Surrogate-model predictions

Ti interstitial with charge 0 in 3C-SiC was studied in ML-estimated HSE06, where its activation energy for migration equals 2.08 eV.